Machine-learning estimates, not calculations

monoclinic MoO2 (10-1)/Hf (10-11) interface | ML-estimated r²SCAN+rVV10 | work of separation W_sep 4.08 J/m²
Zr (10-11)/In (101) interface | ML-estimated r²SCAN+rVV10 | work of separation W_sep 2.77 J/m²
SrSn (111)/CuInO2 (01-12) interface | ML-estimated r²SCAN+rVV10 (remark: this method failed a lab check: work of separation) | work of separation W_sep 1.31 J/m²
RuSi (110)/BeS (110) interface | ML-estimated r²SCAN+rVV10 | work of separation W_sep 1.58 J/m²